Estimates from a network trained on simulations for possibly hypothetical materials (not calculations).

the junction between β-(Al0.625Ga0.375)2O3 and β-Al1.5In0.25Ga0.25O3, pseudomorphic on β-Ga2O3(001) was studied in an ML model of a dielectric-dependent hybrid + spin-orbit coupling (remark: this method failed a lab check), where its valence band offset Ev(first layer) − Ev(second layer) equals 0.1 eV.
Within an ML model of a dielectric-dependent hybrid + spin-orbit coupling, the junction between KTa0.25Sb0.75O3 and sodium niobate, pseudomorphic on AgTa0.25Sb0.75O3(001) (remark: this method failed a lab check) is found to have a valence band offset Ev(first layer) − Ev(second layer) of -0.5 eV.
Within an ML model of a dielectric-dependent hybrid + spin-orbit coupling, the junction between PbZr0.25Sn0.75O3 and Ba0.5Sr0.5HfO3, pseudomorphic on PbSnO3(001) (remark: this method failed a lab check) is found to have a valence band offset Ev(first layer) − Ev(second layer) of 1.0 eV.
the junction between β-(Al0.75Ga0.25)2O3 and β-Al1.25In0.5Ga0.25O3, pseudomorphic on β-Al0.25Ga1.75O3(010) was studied in an ML model of a dielectric-dependent hybrid + spin-orbit coupling (remark: this method failed a lab check), where its valence band offset Ev(first layer) − Ev(second layer) equals 0.0 eV.
Within an ML model of a dielectric-dependent hybrid + spin-orbit coupling, the junction between potassium tantalate and BaHf0.75Ti0.25O3, pseudomorphic on SrTiO3(001) (remark: this method failed a lab check) is found to have a valence band offset Ev(first layer) − Ev(second layer) of -0.1 eV.
the junction between β-Al0.5In0.5GaO3 and β-Ga2O3, pseudomorphic on β-Al0.5Ga1.5O3(001) was studied in an ML model of a dielectric-dependent hybrid + spin-orbit coupling (remark: this method failed a lab check), where its valence band offset Ev(first layer) − Ev(second layer) equals 0.3 eV.
the junction between β-(Al0.75In0.25)2O3 and β-(Al0.625Ga0.375)2O3, pseudomorphic on β-AlIn0.25Ga0.75O3(001) was studied in an ML model of a dielectric-dependent hybrid + spin-orbit coupling (remark: this method failed a lab check), where its valence band offset Ev(first layer) − Ev(second layer) equals 0.0 eV.
Within an ML model of a dielectric-dependent hybrid + spin-orbit coupling, the junction between SrHf0.5Sn0.5O3 and CaZr0.75Ti0.25O3, pseudomorphic on SrTiO3(001) (remark: this method failed a lab check) is found to have a valence band offset Ev(first layer) − Ev(second layer) of -0.4 eV.
the junction between bismuth scandate and strontium hafnate, pseudomorphic on Ca0.5Pb0.5HfO3(001) was studied in an ML model of a dielectric-dependent hybrid + spin-orbit coupling (remark: this method failed a lab check), where its valence band offset Ev(first layer) − Ev(second layer) equals 1.3 eV.
Within an ML model of a dielectric-dependent hybrid + spin-orbit coupling, the junction between β-(Al0.125Ga0.875)2O3 and β-Ga2O3, pseudomorphic on β-Al1.5In0.25Ga0.25O3(010) (remark: this method failed a lab check) is found to have a valence band offset Ev(first layer) − Ev(second layer) of 0.0 eV.
Within an ML model of a dielectric-dependent hybrid + spin-orbit coupling, the junction between La0.5Bi0.5Ga0.75In0.25O3 and Sr0.5Pb0.5TiO3, pseudomorphic on BaTiO3(001) (remark: this method failed a lab check) is found to have a valence band offset Ev(first layer) − Ev(second layer) of -0.3 eV.
the junction between lead titanate and SrHf0.5Ti0.5O3, pseudomorphic on LaAlO3(001) was studied in an ML model of a dielectric-dependent hybrid + spin-orbit coupling (remark: this method failed a lab check), where its valence band offset Ev(first layer) − Ev(second layer) equals 1.5 eV.
Within an ML model of a dielectric-dependent hybrid + spin-orbit coupling, the junction between lead zirconate and Ca0.5Pb0.5HfO3, pseudomorphic on BaSnO3(001) (remark: this method failed a lab check) is found to have a valence band offset Ev(first layer) − Ev(second layer) of -0.1 eV.
Within an ML model of a dielectric-dependent hybrid + spin-orbit coupling, the junction between Ba0.5Pb0.5Hf0.25Sn0.75O3 and lanthanum scandate, pseudomorphic on Ba0.5Pb0.5TiO3(001) (remark: this method failed a lab check) is found to have a valence band offset Ev(first layer) − Ev(second layer) of 0.1 eV.
Within an ML model of a dielectric-dependent hybrid + spin-orbit coupling, Ba0.5Pb0.5HfO3/PbSnO3 on BiIn0.75Lu0.25O3(001) (remark: this method failed a lab check) is found to have a valence band offset Ev(first layer) − Ev(second layer) of 0.0 eV.
the junction between LaSc0.25Lu0.75O3 and Ba0.5Ca0.5TiO3, pseudomorphic on AgNb0.75Sb0.25O3(001) was studied in an ML model of a dielectric-dependent hybrid + spin-orbit coupling (remark: this method failed a lab check), where its valence band offset Ev(first layer) − Ev(second layer) equals 0.3 eV.